| crystal | space group | case | method | remark | result |
|---|---|---|---|---|---|
| Zr2GeCoS2 | P21/m, no. 11 | - | ML-r²SCAN | - | bulk modulus 123 GPa |
| LiWO2 | P63/mmc | Li vacancy | ML-HSE | further charges may be stable | transition level above valence band (0/-1) 0.33 eV |